A fitted model's guesses for materials that may not exist (not simulated directly)

Pr6Mn3Fe14Ge4 (I4/mcm) by ML-PBEsol -> phonon-limited resistivity at 300 K 165 μΩ cm
CaBr2·6H2O (P321) by ML-r2SCAN+rVV10 (remark: without LO-TO splitting) -> highest zone-center phonon frequency 3770 cm-1